{"compound": "LaMg3As3", "space_group": "P63/mmc", "method": "ML-HSEsol", "energy of formation [eV/atom]": -1.03}
{"compound": "La3TaIn12Cu9S4", "space_group": "Pmc2_1, #26", "method": "ML-DFT-r2SCAN", "mean linear thermal expansion at 300 K [ppm/K]": 15.2}
{"compound": "InBi/GaP (001)", "method": "ML-DFT-r2SCAN", "interface energy [J/m²]": 0.68}
{"compound": "Mg2TiO4", "space_group": "P4322", "system": "Ti vacancy", "method": "ML-r2SCAN with HSE06 band edges", "remark": "further charges may be stable", "transition level above valence band (+1/0) [eV]": 1.46}
{"compound": "SrZnOS", "space_group": "P6_3mc, #186", "system": "(10-10) slab, from the bulk band edges", "method": "ML-DFT-r2SCAN", "ionization energy [eV]": 5.28}
{"compound": "CsBi2VO6", "space_group": "P-1, #2", "system": "temp. 300 K", "method": "ML-DFT-r2SCAN", "isotopically pure lattice thermal conductivity [W/(m K)]": 0.84}
{"compound": "Na2TlNbSe4", "space_group": "Fmm2, #42", "system": "Nb vacancy defect (Vac_{Nb}), at the chemical potential limit most favorable to the defect", "method": "ML-r2SCAN+rVV10 with HSE06 band edges", "remark": "further charges may be stable", "formation energy with Fermi level in mid gap [eV]": 1.57}
{"compound": "ZnFe2S4", "space_group": "Ama2, #40", "system": "(010) slab", "method": "ML-r2SCAN+rVV10", "surface energy [J/m2]": 0.52}
{"compound": "I in Mo at 750 K", "method": "ML-DFT-r2SCAN", "free energy of segregation to grain boundaries [eV]": -1.71}
{"compound": "Ag(In) alloy at 600 K", "method": "ML-DFT-r2SCAN", "free energy of segregation to grain boundaries [eV]": -0.12}
{"compound": "Y3Mg2BrN6", "space_group": "C2/m, #12", "system": "(10-1) slab", "method": "ML-DFT-r2SCAN", "ionization energy [eV]": 3.66}
{"compound": "Ge39Sb16Se4S41 glass (at.%)", "method": "ML-r2SCAN+D3", "remark": "a learned potential made the glass", "formation energy [eV/atom]": -0.11}
{"compound": "monolayer h-BN on Pt(110)", "method": "ML-r2SCAN+rVV10", "unrelaxed work of separation [J/m²]": 0.71}
{"compound": "Zn2Te3O8", "space_group": "C2/m, #12", "method": "ML-DFT-r2SCAN", "mean electron mass [m_e]": 1.42}
{"compound": "Mg17Ta2Ti28N11", "space_group": "P2/m, #10", "system": "single Mg ↔ Ti site swap, charge: 0", "method": "ML-DFT-r2SCAN", "energy to exchange two nearby atoms [eV]": 0.68}
{"compound": "Si0.82Lu0.14Zr0.04O0.77N0.77 glass", "method": "ML-r2SCAN+rVV10", "remark": "a learned potential made the glass", "density [g/cm³]": 3.83}
{"compound": "Au3GeSb", "space_group": "C2/m, #12", "system": "(11-2) slab", "method": "ML-DFT-r2SCAN", "surface energy [J/m2]": 0.49}
{"compound": "amorphous Nb2Ti2O9 on GaN", "method": "ML-r2SCAN with hybrid band edges", "remark": "a learned potential made the glass; this method failed a lab check", "electron barrier [eV]": 0.71}
{"compound": "MgFe2O4", "space_group": "Fd-3m, #227", "system": "(211) slab", "method": "ML-r2SCAN+U", "ionization energy [eV]": 5.50}
{"compound": "ScAgIn2", "space_group": "P4/mmm, #123", "method": "ML-DFT-PBEsol", "energy of formation [eV/atom]": -0.36}
{"compound": "CaZrxSn1−xO3 (x = 0.5)/LaAlxSc1−xO3 (x = 0.5), strained to GdScO3 (001)", "method": "an ML model of a dielectric-dependent hybrid+SOC", "remark": "this method failed a lab check", "electron barrier from the first layer into the second [eV]": 0.26}
{"compound": "LiCu2NbSe4", "space_group": "P-42m, #111", "method": "ML-r2SCAN+rVV10", "hole mass [m_e]": 0.95}
{"compound": "Y4RuCu", "space_group": "P3m1, #156", "system": "(10-11) slab", "method": "ML-DFT-r2SCAN", "work function [eV]": 2.91}
{"compound": "Ni (111)/LaInO3 (010) (orthorhombic perovskite type) stack", "method": "ML-r2SCAN+rVV10 with HSE06 band edges", "electron barrier [eV]": 1.99}